Surrogate-model predictions

Formula	Method	Remark	Work of separation [J/m2]
cubic Mg2Sn(111) on top of InSe(0001) [P-6m2]	estimated r2SCAN+rVV10	-	0.41
Cr(110) on Ta2Si(101) (CuAl2 structure)	estimated r2SCAN+rVV10	this method has passed no lab check, and failed one on pairs that react	4.66